Calculated results with some random noise added

Calculations on a pair made of an interstitial H atom and an Al substitutional on Si in 4H-carborundum (P6_3mc, No. 186) with approximate HSE yield a binding energy (positive if they attract) (Fermi level at the conduction band's bottom) of -0.19 eV. With approximate HSE, we obtain for B on Al's site next to Be on Al's site in wurtzite AlN (P63mc) a transition level above valence band (0/-1) of 1.56 eV.